Properties predicted by machine learning for real and hypothetical materials.

β-AlGaO3/β-(InxGa1−x)2O3 (x = 0.125) (substrate: β-Al0.75Ga1.25O3(001)) | an ML model of a dielectric-dependent hybrid + SOC (remark: this method failed a lab check) | band offset VBM(β-AlGaO3) − VBM(β-In0.25Ga1.75O3): -0.18 eV
KxNa1−xNbO3 (x = 0.5)/SrHfxTi1−xO3 (x = 0.25) (substrate: SrTiO3(001)) | an ML model of a dielectric-dependent hybrid + SOC (remark: this method failed a lab check) | band offset VBM(K0.5Na0.5NbO3) − VBM(SrHf0.25Ti0.75O3): -0.02 eV